Within ML-r²SCAN, Ca2Ge2O8 in R3 is found to have a ΔH_f of -1.88 eV/atom. Within ML-r²SCAN, Y7Zr4NbRh12 in P-3m1 is found to have a ħω_p of 3.84 eV. non-crystalline Ge0.23As0.02Sb0.1S0.65 was studied in ML-r2SCAN with HSE06's shift (remark: a learned potential made the glass; this method failed a lab check), where its estimated Tauc optical gap equals 2.33 eV. Within ML-r2SCAN+rVV10, francium lithium ytterbium bromide (Fr2LiYbBr6) in Fm-3m is found to have a m_h* of 2.06 m_e. intermetallic W2MoTc(211) in Fm-3m was studied in ML-GGA-PBEsol, where its WF equals 4.35 eV. R-3m Y2C(0001) on R-3c InF3(01-12), fit 2 was studied in ML-r2SCAN+rVV10 with HSE06 band edges (remark: this method failed a lab check), where its Schottky barrier height for electrons equals -0.08 eV. intermetallic Ga2Fe14Sn12Pt9 in C2/m was studied in ML-r²SCAN, where its mean linear CTE at room temperature equals 11.8 ×10⁻⁶ K⁻¹. Within ML-r²SCAN, Sc substituting for Al (ScAl) in aluminum nitride (AlN) in P6_3mc (remark: further charges may be stable) is found to have a charge-state transition level (+/0) referenced to the VBM of 0.05 eV. β-Ga0.5Al1.5O3/β-In0.5Al1.5O3, pseudomorphic on β-Ga2O3(−201) was studied in an ML model of a dielectric-dependent hybrid with spin–orbit coupling (remark: this method failed a lab check), where its valence band lineup (β-Al1.5Ga0.5O3 measured from β-Al1.5In0.5O3) equals -0.32 eV. Within ML-r2SCAN, quasi-harmonic to first order, V4SiC2 in Cmcm is found to have a direction-averaged linear expansion coefficient α_L(300 K) computed with the r2SCAN functional of 6.6 ×10⁻⁶ K⁻¹. calcium gold germanide (Ca4AuGe3) in Pmm2 was studied in ML-r²SCAN, where its ΔH_f equals -0.75 eV/atom. Gd4B4O11F2 in C2/c was studied in ML-r2SCAN0, where its estimated electronic band gap equals 7.34 eV. Within ML-r²SCAN, Pd4Pt4BiS in Imm2 is found to have a rigidity modulus of 32.7 GPa. CaSn0.25Hf0.75O3/Sr0.5Ba0.5TiO3, pseudomorphic on BaGeO3(001) was studied in an ML model of a dielectric-dependent hybrid with spin–orbit coupling (remark: this method failed a lab check), where its valence band lineup (CaHf0.75Sn0.25O3 measured from Ba0.5Sr0.5TiO3) equals -0.79 eV. a ZnO(0001)A (P6_3mc)/KBiS2(11-20) (R-3m) heterostructure, fit 2 was studied in ML-r2SCAN+rVV10 with HSE06 band edges, where its valence band lineup (ZnO measured from KBiS2) equals -0.86 eV. Within ML-HSE, strontium tungsten oxide (Sr3WO6) in R-3 is found to have an estimated electronic band gap of 4.74 eV. LaScO3/Pb0.5Ca0.5ZrO3, pseudomorphic on CaHfO3(001) was studied in an ML model of a dielectric-dependent hybrid with spin–orbit coupling (remark: this method failed a lab check), where its valence band lineup (LaScO3 measured from Ca0.5Pb0.5ZrO3) equals -1.12 eV. Within ML-r2SCAN+rVV10, the Sr(111)/Ga2O3(0001) (corundum structure) interface (remark: this method failed a lab check) is found to have a W_sep of 2.15 J/m^2. Within ML-r²SCAN, (Cs,Gd)O_x-inserted amorphous SiO2/HfO2 (inserted cations: 75% Cs, 25% Gd) (remark: a learned potential made the glass; this method failed a lab check; the HfO2 is largely crystalline) is found to have a V_th shift of -1.772 V. Within ML-r2SCAN with HSE06 band edges, Fe on In's site in Ba4InTaO8 in Cmmm (remark: further charges may be stable) is found to have a charge-state transition level (+/0) referenced to the VBM of 1.25 eV. Within ML-r²SCAN, (Sn,Dy)O_x-inserted amorphous SiO2/HfO2 (inserted cations: 75% Sn, 25% Dy) (remark: a learned potential made the glass; this method failed a lab check; the HfO2 is largely crystalline) is found to have a V_th shift of -0.101 V. lithium protactinium selenide (Li3PaSe8) in I-42m was studied in ML-HSE, where its estimated electronic band gap equals 1.73 eV. Within ML-r2SCAN+rVV10, a pair of La_Ge and Ge_La antisite defects in SnLa6Ge7Te4S15 in P3 (charge: 0) is found to have a formation energy of a close antisite pair of 1.75 eV. Within ML-HSE, the (0001) surface plane of gold indium aluminum oxide (Au2InAlO4) in P-3m1 (from the bulk band edges) is found to have an IP of 5.26 eV.